Estimates for ideal, clean interfaces

| Formula | Method | Remark | Work of separation [J/m²] |
|---|---|---|---|
| Pm-3m NbIr3(111) on P63/mmc LiO(0001) | ML-predicted r²SCAN+rVV10 | this method failed a lab check: work of separation | 1.14 |
| P4/nmm ZrS(001) on I4/mcm W2B(101) | ML-predicted r²SCAN+rVV10 | - | 3.01 |